ML estimates

* (110) CuMgF₄ surface (Cmc2₁), from the bulk band edges: ML-DFT-HSE06 ionization potential (IP) 8.86 eV
* (001) C₂F₄LiO₅P surface (P2₁/c), from the bulk band edges: ML-r2SCAN+rVV10 ionization potential (IP) 8.39 eV
* (010) Li₄BH₁₂N₂O surface (Cm), from the bulk band edges: ML-DFT-r2SCAN ionization potential (IP) 5.67 eV
* B2GeS4 (Fd-3m), (111) surface, from the bulk band edges: ML-DFT-r2SCAN ionization potential (IP) 5.32 eV
* (0001) Na₂SrMg(PO₄)₂ surface (P3̄), from the bulk band edges: ML-DFT-HSE06 ionization potential (IP) 6.64 eV
* (101̄) KMoO₃F surface (P2₁/m), from the bulk band edges: ML-DFT-HSE06 ionization potential (IP) 8.04 eV
* (101̄4) LaSb₅O₁₂ surface (R3̄m), from the bulk band edges: ML-DFT-r2SCAN ionization potential (IP) 6.90 eV
* BaPNO6 (P63/mmc), (0001) surface, from the bulk band edges: ML-DFT-HSE06 ionization potential (IP) 5.58 eV
* (010) low cordierite Mg₂Al₄Si₅O₁₈ surface, from the bulk band edges: ML-DFT-HSE06 ionization potential (IP) 9.23 eV
* hydrohalite (NaCl·2H₂O), (001)-oriented surface, from the bulk band edges: ML-DFT-HSE06 ionization potential (IP) 7.93 eV
* (001) MnSb₂F₁₂ surface (P1̄), from the bulk band edges: ML-r2SCAN+U+rVV10 ionization potential (IP) 9.37 eV
* (010) BaY(PO₄)₂ surface (C2/m), from the bulk band edges: ML-DFT-HSE06 ionization potential (IP) 8.35 eV
* NbBr4 (C2/m), (100) surface, from the bulk band edges: ML-DFT-HSE06 ionization potential (IP) 6.82 eV
* (100) Tl₂LiDyBr₆ surface (Fm3̄m), from the bulk band edges: ML-r2SCAN+rVV10 (remark: 4f levels left out) ionization potential (IP) 6.83 eV
* (010) Er₂MoO₆ surface (C2/c), from the bulk band edges: ML-DFT-HSE06 (remark: 4f levels left out) ionization potential (IP) 7.98 eV
* (112̄) lanthanum diarsenide surface (Cc), from the bulk band edges: ML-DFT-r2SCAN ionization potential (IP) 4.10 eV
* CaBa2Te3 (Cmc21), (110) surface, from the bulk band edges: ML-DFT-HSE06 ionization potential (IP) 5.10 eV
* AgHgAsS4 (Pc), (010) surface, from the bulk band edges: ML-DFT-HSE06 ionization potential (IP) 6.63 eV
* (201̄) Zr₂SiO₆ surface (C2), from the bulk band edges: ML-DFT-HSE06 ionization potential (IP) 8.79 eV
* (111) CsAgTe surface (P4/nmm), from the bulk band edges: ML-DFT-HSE06 ionization potential (IP) 3.90 eV
* (001) calcium orthogermanate surface (I4/mmm), from the bulk band edges: ML-DFT-r2SCAN ionization potential (IP) 4.62 eV
* (1̄11) Rb₂PdMo₈O₂₆ surface (P1̄), from the bulk band edges: ML-DFT-r2SCAN ionization potential (IP) 6.72 eV
* GaCoO3 (R-3), (01-12) surface, from the bulk band edges: ML-DFT-HSE06 ionization potential (IP) 7.42 eV
* (101̄) nickel pyrophosphate surface (P2₁/c), from the bulk band edges: ML-r2SCAN+U ionization potential (IP) 7.84 eV